Surrogate-model predictions for real and hypothetical materials.

ML-r²SCAN+rVV10 run on P-6m2 WC(11-20) on Cmm2 V2MoO8(010) (remark: this method failed a lab check) finished: interface separation energy = 3.1 J m⁻²
ML-r²SCAN+rVV10 run on TiN(100) on top of B(10-11) (remark: this method failed a lab check) finished: interface separation energy = 2.4 J m⁻²
ML-r²SCAN+rVV10 run on Cu(111) on top of NaF(100) (remark: this method failed a lab check) finished: interface separation energy = 0.4 J m⁻²
ML-r²SCAN+rVV10 run on AlP(110) on top of SrTiO3(100) (remark: this method failed a lab check) finished: interface separation energy = 1.2 J m⁻²